{"formula": "Ni4PdAl5", "sg": "P4/mmm", "xc": "ML-r2SCAN", "C66 [GPa]": 123.2}
{"formula": "CaTiRuGe2", "sg": "No. 119", "xc": "ML-r2SCAN", "C66 [GPa]": 66.0}
{"formula": "Y4Ga3AgAu3", "sg": "No. 63", "xc": "ML-r2SCAN", "C66 [GPa]": 45.2}
{"formula": "F3Zn2B", "sg": "No. 12", "xc": "ML-r2SCAN", "C66 [GPa]": 12.0}
{"formula": "Np5ScS6", "sg": "C2/m", "xc": "ML-r2SCAN", "C66 [GPa]": 48.5}
{"formula": "UReB4", "sg": "Pbam", "xc": "ML-r2SCAN", "C66 [GPa]": 229.3}
{"formula": "LiPa3O8", "sg": "No. 28", "xc": "ML-r2SCAN", "C66 [GPa]": 57.4}
{"formula": "Ge6H4CdN4S2", "sg": "P21/m", "xc": "ML-r2SCAN+rVV10", "C66 [GPa]": 20.6}
{"formula": "InSnTe4As8P2", "sg": "No. 10", "xc": "ML-r2SCAN+rVV10", "C66 [GPa]": 24.9}
{"formula": "Ag3GeF6", "sg": "Pnnm", "xc": "ML-r2SCAN", "C66 [GPa]": 5.6}
{"formula": "Ba3AlO3NH2", "sg": "No. 11", "xc": "ML-r2SCAN+rVV10", "C66 [GPa]": 28.9}
{"formula": "TiZn5Ni10Pd5", "sg": "No. 139", "xc": "ML-r2SCAN", "C66 [GPa]": 95.6}
{"formula": "YNbIr2Sb2", "sg": "No. 31", "xc": "ML-r2SCAN", "C66 [GPa]": 65.5}
{"formula": "Nb4Cu9Te8Pt27", "sg": "No. 123", "xc": "ML-r2SCAN", "C66 [GPa]": 64.2}
{"formula": "Pd5Pt4Au", "sg": "P4/mmm", "xc": "ML-r2SCAN", "C66 [GPa]": 44.0}
{"formula": "K2Ca3(SeO3)4", "sg": "C2/c", "xc": "ML-r2SCAN", "C66 [GPa]": 21.4}
{"formula": "YPt3Sb4", "sg": "No. 123", "xc": "ML-r2SCAN", "C66 [GPa]": 24.6}
{"formula": "Sr2ZrPt4Co3", "sg": "No. 115", "xc": "ML-r2SCAN", "C66 [GPa]": 48.9}
{"formula": "Sc2NiRhGe4", "sg": "Amm2", "xc": "ML-r2SCAN", "C66 [GPa]": 58.3}
{"formula": "Co3MoIr4", "sg": "No. 65", "xc": "ML-r2SCAN", "C66 [GPa]": 180.6}
{"formula": "Ca5Ru2C7", "sg": "P-1", "xc": "ML-r2SCAN", "C66 [GPa]": 23.4}
{"formula": "Ga2CaPt2", "sg": "P4/mbm", "xc": "ML-r2SCAN", "C66 [GPa]": 39.3}
{"formula": "Tl2SnAs2Se7", "sg": "No. 15", "xc": "ML-r2SCAN+rVV10", "C66 [GPa]": 11.0}
{"formula": "Ca5LaSe6", "sg": "C2/m", "xc": "ML-r2SCAN+rVV10", "C66 [GPa]": 36.0}
{"formula": "Cu2ZnGeO4", "sg": "No. 10", "xc": "ML-r2SCAN+U", "C66 [GPa]": 63.5}
{"formula": "WPd5Au4", "sg": "P4/mmm", "xc": "ML-r2SCAN", "C66 [GPa]": 35.5}
{"formula": "Y3Pt3In2Sn", "sg": "No. 38", "xc": "ML-r2SCAN", "C66 [GPa]": 60.4}
{"formula": "NbIr2Zn4", "sg": "No. 63", "xc": "ML-r2SCAN", "C66 [GPa]": 72.1}
{"formula": "ZnCrIn5", "sg": "No. 123", "xc": "ML-r2SCAN", "C66 [GPa]": 12.6}
{"formula": "LaGa9W2N14", "sg": "No. 2", "xc": "ML-r2SCAN", "C66 [GPa]": 70.9}
{"formula": "Ca8Mg3TiGe12Ir16", "sg": "No. 115", "xc": "ML-r2SCAN", "C66 [GPa]": 71.1}
{"formula": "BaZrSi2O7", "sg": "No. 5", "xc": "ML-r2SCAN", "C66 [GPa]": 47.8}